Estimated by a model fitted to DFT

| formula | theory | work per unit area to separate the interface into two free surfaces [J/m²] |
|---|---|---|
| P-3m1 HfTe2(0001) on Pm-3m LaPb3(100) | surrogate r2SCAN+rVV10 | 0.9 |